| compound | functional | remark | electron barrier from the first layer into the second layer [eV] |
|---|---|---|---|
| interface of In0.3125Al0.3125Ga0.375As0.5Sb0.5 with MgS0.3125Se0.4375Te0.25, (001) orientation, at the in-plane lattice constant of InP | ML-HSE06+SOC | this method failed a lab check | 0.35 |